Machine-learning estimates, not calculations

A pair made of Fe on the Al site and Sn on the Al site in wurtzite aluminum nitride was studied in ML-predicted hybrid DFT (HSE06) (remark: shallow levels aren't counted), where its (0/-2) charge transition level above the VBM equals 4.9 eV. Within estimated hybrid DFT (HSE06), Ag on Si's site next to Al on Si's site in α-quartz SiO2 (P3221) (remark: shallow levels aren't counted) is found to have a (0/-1) charge transition level above the VBM of 1.72 eV.